These calculated values have been blurred a little, so none is exact.

The metastable E(-1/-2) - E_VBM obtained with approximate DFT (r2SCAN) for the H-Zn pair (H_{i}–Zn_{Al}) in AlN is about 2.8 eV.
For crystalline HfMoC2 on an amorphous HfO2 substrate, with 4.5 O/nm² at the interface (remark: a learned potential made the glass), the approximate DFT (r2SCAN) work of separation with slabs frozen at the interface geometry is about 3.63 J/m².
Note that the approximate DFT (r2SCAN) relative energy of the most stable configuration found at 4.2 Å separation (q = +3, closest pair set to zero) for the vacancy-Zr pair (V_{O}–Zr_{Sc}) in cubic O3Sc2 (Ia-3) is -0.52 eV.
Using approximate r2SCAN+rVV10 with HSE06 band edges, we find that the CBO (PtO2 − BaTe) for PtO2(110) [Pnnm]/BaTe(100) [Fm-3m] is -0.4 eV.
Approximate hybrid DFT (HSE06) | Li on Mg's site next to Sc on Mg's site in MgO (Fm-3m) | binding energy of the complex for neutral pair from neutral constituents (energy released on pairing) | 6.44 eV
This section concerns the Si0.5Ge0.5/Si(110) heterostructure with an interfacial Ge or Si atom replaced by Bi (1.19×10¹⁴ cm⁻²) (remark: the alloy is an ordered stand-in), whose E_rel (substitutional, Si atomic layer 3, main interface site = 0) in approximate DFT (r2SCAN) is 0.01 eV.
